In place of calculations or measurements, all entries below give a machine-learned model's estimate of what the named method would yield. Some random noise has been added.

Next is an interstitial Co atom where Ta meets SiGe(110) (remark: an idealized interface), where estimated DFT (r2SCAN) puts the best-site segregation energy (interface minus semiconductor interior) at -2.7 eV.
For the E_b for neutral pair from neutral constituents (energy released on pairing) for a nearest-neighbor Re_Si–V_Si pair in zinc-blende Si₀.₅Ge₀.₅ (modeled as an ordered alloy), the estimated hybrid DFT (HSE06) value is about 0.7 eV.
The estimated hybrid DFT (HSE06) functional places the capture energy (drop in energy on adding one neutral interstitial to the neutral cluster) for a single vanadium interstitial held at a complex of one vacancy and three Al on adjoining lattice sites in diamond-cubic Ge (Fd$\bar{3}$m) at 3.0 eV.
In estimated DFT (r2SCAN), the interfacial segregation energy (energy at the preferred interface site, taking the semiconductor interior as zero) associated with the Ti_i defect at the boundary between Si(001) and a film of PtGe (remark: an idealized interface) is -1.94 eV.
Q: What is the estimated DFT (r2SCAN) dopant segregation energy (best interface site relative to the semiconductor interior, negative if the interface is preferred) for one Sb atom in place of a host Si atom placed at the Y2Au-on-SiGe(001) interface (remark: an idealized interface)? A: -0.6 eV.
Question: For the Re(0001)/MgO(110) junction incorporating C at an areal density of 10.3 nm^-2 (remark: this method failed a lab check: a work of adhesion's change between two substrates), what is the relaxed work of adhesion in estimated r2SCAN+rVV10? Answer: 2.2 J/m2.
The value we adopt for the estimated DFT (r2SCAN) segregation energy (negative when the best interface site is more stable than a site inside the semiconductor) of a single Sb atom replacing Si at the junction of Sr5Ge3 and SiGe(001) (remark: an idealized interface) is -0.46 eV.
We report the estimated DFT (r2SCAN) segregation energy (minimum dopant energy over interface sites minus its energy within the semiconductor) for one O atom in an interstitial position at an interface site in the FeCo2Si/Si(110) stack (remark: an idealized interface) as -0.45 eV.
Estimated DFT (r2SCAN) puts the minimum segregation energy (interface minus semiconductor interior, at the most favourable site) for an extra S atom between lattice sites at the interface of EuSi2 on SiGe(001) (remark: an idealized interface) at -5.5 eV.
[estimated DFT (r2SCAN)] The minimum segregation energy (interface minus semiconductor interior, at the most favourable site) for an interface between Sc and SiGe(001) containing S on the Si sublattice (remark: an idealized interface) is -2.97 eV.
In the estimated hybrid DFT (HSE06) description of a Ga–Sc defect pair (Ga_Si–Sc_Si) in Si-I, the complex binding energy for neutral pair from neutral constituents (isolated defects minus complex) is 0.59 eV.
For the Cr_i-Zn_Ti complex in anatase (TiO2), the estimated hybrid DFT (HSE06) binding energy (positive if they attract) (between neutral defects) is 4.6 eV.
The estimated hybrid DFT (HSE06) E_bind (positive means attraction) for neutral pair from neutral constituents for the C_Ge–Fe_Ge center in zinc-blende SiGe (an ordered alloy) is about 0.59 eV.
With the estimated hybrid DFT (HSE06) functional, the binding energy (positive if they attract) (between neutral defects) for the N–Ta complex (N_Se–Taᵢ) in 2H-tungsten(IV) selenide works out to 3.2 eV.
For a system consisting of a Co interstitial defect adjacent to a Se-site vacancy (Coᵢ–V_Se) in zinc selenide ZnSe, the estimated hybrid DFT (HSE06) complex binding energy (neutral defects, positive = bound) is 2.3 eV.
In the case of the In$_{\mathrm{Sc}}$–Co$_{\mathrm{i}}$ center in cubic Sc$_2$O$_3$, the E$_b$ (neutral pair from neutral constituents, positive if bound) from estimated hybrid DFT (HSE06) is 0.5 eV.
